These calculated values have been blurred a little, so none is exact.

Going by approximate r2SCAN+rVV10 with HSE06 band edges, the Ec − EF at the interface for C49 ZrSi2 (001)/β-TeO3 (11-20) (remark: this method failed a lab check: a barrier's change between two metals on one substrate) should be -0.39 eV.
The approximate r2SCAN with HSE06 band edges data give the Ec − EF at the interface for Ir2Si on 6H-SiC(0001) (remark: this method failed its lab check) as about 1.40 eV.
For Cmcm YSi(010) on P-3m1 TiS2(0001) (remark: this method failed a lab check: a barrier's change between two metals on one substrate), the approximate r2SCAN+rVV10 with HSE06 band edges Ec − EF at the interface is 0.5 eV.
The approximate r2SCAN+rVV10 with HSE06 band edges functional places the Ec − EF at the interface for Pmmn RuB2(100) on R-3m KErS2(0001) (remark: this method failed a lab check: a barrier's change between two metals on one substrate; 4f levels left out) at 2.83 eV.
Method: approximate r2SCAN with hybrid band edges; property: conduction band offset of Ho0.8Ta0.2O1.7 with respect to GaN; structure: the a-Ho0.8Ta0.2O1.7/GaN insulator-semiconductor interface (remark: a learned potential made the glass; this method failed a lab check: barrier for electrons; 4f levels left out); value: 1.40 eV.
In approximate r2SCAN+rVV10 with HSE06 band edges, the Ec − EF at the interface associated with tetragonal HfSiS (001)/monoclinic Ca3V2O8 (100) (remark: this method failed a lab check: a barrier's change between two metals on one substrate) is 0.74 eV.
Applied to monolayer PtSe2 on PtTe (remark: this method failed a lab check: a barrier's change between two contacts, against spectra), approximate r2SCAN+rVV10 with HSE06 band edges gives the Ec − EF at the interface as about 1.19 eV.
According to approximate r2SCAN+rVV10 with HSE06 band edges, the Ec − EF at the interface for tetragonal MoSi2 (110)/rhombohedral Fe2O3 (0001) (remark: this method failed a lab check: a barrier's change between two metals on one substrate) equals 1.1 eV.
For a system consisting of a film of ZrB12 on BAs (001) (remark: this method failed its lab check), the approximate r2SCAN with HSE06 band edges Ec − EF at the interface is about 0.6 eV.
For a film of HfAl3 on SiGe (100) (remark: this method failed its lab check), the approximate r2SCAN with HSE06 band edges Ec − EF at the interface is 0.10 eV.
The short answer is that the approximate r2SCAN+rVV10 with HSE06 band edges Ec − EF at the interface for bcc W (110)/cubic AlP (110) (remark: this method failed a lab check: a barrier's change between two metals on one substrate) is 0.6 eV.
Within the approximate r2SCAN with HSE06 band edges approximation, the Ec − EF at the interface for a film of Nb on CdTe (001) (remark: this method failed a lab check: a barrier's change between two contacts on one III–V crystal; this method failed a lab check: a barrier's change between two nitrides or other such compounds on Si or Ge) takes the value 0.5 eV.
The predicted Ec − EF at the interface for P63/mcm Zr5Al3C(10-10) on Pnma LaAsTe(001) (remark: this method failed a lab check: a barrier's change between two metals on one substrate), using approximate r2SCAN+rVV10 with HSE06 band edges, is about 0.02 eV.
When L12 Ni3Si (100)/β-NaN3 (01-12) (remark: this method failed a lab check: a barrier's change between two metals on one substrate) is treated with approximate r2SCAN+rVV10 with HSE06 band edges, the Ec − EF at the interface is about 2.22 eV.
The approximate r2SCAN with hybrid band edges number for the conduction band offset of Be2Ga2O5 with respect to 4H-SiC of amorphous Be2Ga2O5 on 4H-SiC (remark: a learned potential made the glass; this method failed a lab check: barrier for electrons) is 0.0 eV.
System: a film of PtZn on β-Ga2O3 (100) (remark: this method failed its lab check); functional: approximate r2SCAN with HSE06 band edges; Ec − EF at the interface: 1.71 eV.
In approximate r2SCAN with HSE06 band edges, the Ec − EF at the interface associated with ScSn2 on c-BN(001) (remark: this method failed its lab check) is about 2.4 eV.
For cubic ZrRu (111)/hexagonal MoTe2 (0001) (remark: this method failed a lab check: a barrier's change between two metals on one substrate), the approximate r2SCAN+rVV10 with HSE06 band edges Ec − EF at the interface is 0.41 eV.
